{"compound": "Ti2IrHg2", "space_group": "I4/mmm", "method": "ML-r²SCAN", "interband ε2 (0.5 eV)": 48}
{"compound": "AgCu5Zn6 intermetallic", "space_group": "Cmmm, No. 65", "method": "ML-r²SCAN", "interband ε2 (0.5 eV)": 31.1}
{"compound": "hafnium niobium carbide Hf5Nb4C6", "space_group": "C2/m, No. 12", "method": "ML-r²SCAN", "interband ε2 (0.5 eV)": 45.3}
{"compound": "La7Mg8Ni2Ir14Pb", "space_group": "I4/mmm, No. 139", "method": "ML-r²SCAN", "interband ε2 (0.5 eV)": 68}
{"compound": "GeBiAsPAu6", "space_group": "P6/m", "method": "ML-r²SCAN", "interband ε2 (0.5 eV)": 68}
{"compound": "Nb2Rh intermetallic", "space_group": "I4/mmm, No. 139", "method": "ML-r²SCAN", "interband ε2 (0.5 eV)": 80}
{"compound": "La3Bi7 intermetallic", "space_group": "Cmmm, No. 65", "method": "ML-r2SCAN+rVV10", "interband ε2 (0.5 eV)": 88}
{"compound": "CaMg2CuMn4 intermetallic", "space_group": "R-3m, No. 166", "method": "ML-r²SCAN", "interband ε2 (0.5 eV)": 62}